This document contains no calculations or measurements, only machine-learned estimates of what each named method would give. Some random noise has been added.

When the Sc interstitial in the interfacial region of Ag/Ge(111) (remark: an idealized interface) is treated with ML-estimated r2SCAN, the segregation energy is -1.7 eV.
We report the ML-estimated r2SCAN segregation energy (dopant energy at the best interface site minus that inside the semiconductor) for the Al_i defect at the junction of In and Si(111) (remark: an idealized interface) as -1.9 eV.
For Ga occupying one Si site at an interface site in the Pb/Si(001) stack (remark: an idealized interface), the ML-estimated r2SCAN dopant segregation energy is -0.52 eV.
In the ML-estimated r2SCAN description of a substitutional Te atom at the junction of amorphous Ta0.7La0.3O2.2 and Si(001) (remark: an idealized interface; a learned potential made the glass), the interfacial dopant segregation energy is -2.3 eV.
For the bulk-to-interface transfer energy (dopant energy at the best interface site minus that in the semiconductor) of Pd on Si(110) with the S_i defect at the interface (remark: an idealized interface), ML-estimated r2SCAN yields about -1.9 eV.
For a system consisting of the Li_i defect at the buried interface of RhGe-covered Si(001) (remark: an idealized interface), the ML-estimated r2SCAN energy of segregation (dopant at the optimal interface site minus dopant in the semiconductor) is about -1.5 eV.
